Rb4USb5 [I4/m, tetragonal] was studied in ML-r2SCAN + SOC, where its spin-orbit-induced spin splitting in the valence band equals 0.00 meV. Sr15H19NO5 [P-1, triclinic] was studied in ML-r2SCAN + SOC, where its spin-orbit-induced spin splitting in the valence band equals 0.00 meV. Within ML-r2SCAN + SOC, Rb2AlOHF5 [P2, monoclinic] is found to have a spin-orbit-induced spin splitting in the valence band of 0.16 meV. BaSi4In2Ge4 [I-42m, tetragonal] was studied in ML-r2SCAN + SOC, where its spin-orbit-induced spin splitting in the valence band equals 3.07 meV. Bi25SbO40 [C2, monoclinic] was studied in ML-r2SCAN + SOC, where its spin-orbit-induced spin splitting in the valence band equals 3.48 meV. Ti2Ni2GaSb [I-42d, tetragonal] was studied in ML-r2SCAN + SOC, where its spin-orbit-induced spin splitting in the valence band equals 0.07 meV. Within ML-r2SCAN + SOC, Ba2SiS4 (barium orthothiosilicate) [Pnma, orthorhombic] is found to have a spin-orbit-induced spin splitting in the valence band of 0.00 meV. Rb2Zr3OF12 [R-3m, rhombohedral] was studied in ML-r2SCAN + SOC, where its spin-orbit-induced spin splitting in the valence band equals 0.00 meV. Bi2AlSe4H [C2/m, monoclinic] was studied in ML-r2SCAN + SOC, where its spin-orbit-induced spin splitting in the valence band equals 0.00 meV. BiMgNbO5 [P21/c] was studied in ML-r2SCAN + SOC, where its spin-orbit-induced spin splitting in the valence band equals 0.00 meV. C8F10N4OTe2 [P21] was studied in ML-r2SCAN + SOC, where its spin-orbit-induced spin splitting in the valence band equals 0.40 meV. Within ML-r2SCAN + SOC, Na3Ga4AgS8 [P-1] is found to have a spin-orbit-induced spin splitting in the valence band of 0.00 meV.